Approximate values from a learned model for materials that may not exist (not calculations):

With ML-r2SCAN meta-GGA, we obtain for crystalline Mo3AlC4 deposited on a-Al2O3 (remark: a learned potential made the glass; this method failed a lab check) an effective work function of the metal on the dielectric of 3.9 eV.